Approximate values from a learned model for possibly hypothetical materials (not first-principles results)

| formula | space group | system | method | result |
|---|---|---|---|---|
| RbAg$_2$FeP$_2$O$_8$ | P$\bar{3}$, no. 147 | at 300 K | ML-r2SCAN+U | median lifetime of the phonons responsible for heat conduction 3.71 ps |
| BBrS$_2$ | C2/c, no. 15 | - | ML-r2SCAN+rVV10 shifted to the HSE06 gap | ideal solar cell efficiency for a 0.5 μm thick absorber with direct absorption only 0.8 % |
| Ba$_6$Pd$_5$O$_{15}$ | C2, no. 5 | - | ML-r2SCAN shifted to the HSE06 gap | refractive index extrapolated to infinite wavelength 2.33 |
| Al2Si2O7 | C2/m | - | ML-r2SCAN | ionic dielectric constant 5.1 |